Estimated by a model fitted to DFT

surrogate HSE06 run on zinc blende BAs, interstitial Pd diffusion, +1 charge state finished: migration barrier = 0.99 eV
ML-HSE06 run on GaAs, interstitial C diffusion, -2 charge state finished: migration barrier = 1.1 eV
ML-predicted r2SCAN run on tetragonal ZrO2, interstitial Mo diffusion, +1 charge state finished: migration barrier = 2.09 eV
ML-r2SCAN run on zinc blende ZnS, Nb–vacancy pair moving on the Zn sublattice, +1 charge state finished: migration barrier = 1.71 eV
surrogate r2SCAN run on β-Ga2O3, interstitial Pd diffusion, +2 charge state finished: migration barrier = 0.92 eV
ML-HSE06 run on monoclinic HfO2, As–vacancy pair moving on the O sublattice, -1 charge state finished: migration barrier = 3.38 eV
ML-HSE06 run on CdTe, interstitial vanadium diffusion, +2 charge state finished: migration barrier = 1.02 eV